Surrogate-model predictions for known or invented materials (not calculations):

junction between In0.3125Ga0.6875As0.25Sb0.75 and In0.125Al0.875As0.5625Sb0.4375, coherently strained to (001)-oriented GaSb by ML-HSE06 + spin-orbit coupling (remark: this method failed a lab check) → hole barrier from the first layer into the second 0.49 eV
Co(0001) on Ti2N(110) by ML-r²SCAN+rVV10 (remark: this method failed a lab check) → work of separation 3.60 J/m²
monoclinic N3ScW in C2/c by ML-DFT (r2SCAN) → electronic permittivity 7.42
orthorhombic GeIrLa2PtTc3 in Amm2 by ML-DFT (r2SCAN) → plasma frequency 2.61 eV
monoclinic Cs4O7V2 in C2/m by ML-GW (G0W0 from HSE06) → predicted band gap 6.73 eV
Sc2GeS5 in Pmm2, (132) surface, from the bulk band edges by ML-hybrid DFT (HSE06) → ionization energy 6.70 eV
V12Ir3O16 in P21 by ML-DFT (r2SCAN) → bulk modulus 211 GPa
rhombohedral AlGaRbS4Tl in R32, point defect N_Ga by ML-hybrid DFT (HSE06) (remark: further charges may be stable) → transition level above valence band (0/-1) 1.94 eV